Estimates, from a fitted model

For each compound: ML-estimated energy gap [eV]; ML-estimated rigidity [GPa]
As1 Ba2 In1 Se5 (Cmc21, #36) is 2.01 20
O5 S1 Sr2 is 5.69 30
Co1 La4 O8 Zn1 (F-43m, #216) is 2.88 56
Ti0.71Al1.29O3 (R-3, #148) is 1.85 100
B30 H16 S6 is 4.31 17
Gd2.68Al1.32S6 is 2.84 33
Ir0.08Bi1.92O3 (Pccn) is 2.37 27
BAl0.1Ga0.9 is 1.40 79
Ag1 Cl2 Rb1 is 4.09 8.0
Ca1 In1 Mg2 N3 (P63/mmc, #194) is 2.21 66
Ba1.5Cd0.5NiWO6 is 3.03 62
Ga3.06Cu0.5S0.94 is 1.18 32
Ta0.7Nb0.3Cl4 is 1.74 10
Al1 Cs1 S4 Se2 Zn4 is 3.44 23
Sn1.01Ho0.01Ga0.002Bi0.008Te is 0.23 21
Tb2Al8B4S21 is 3.16 27